# Values estimated by a neural network for possibly hypothetical materials (not first-principles results)

Task: estimate the ML-r²SCAN result for the monoclinic NiCoSe4(501) surface [No. 10].
Answer: surface energy 0.5 J/m²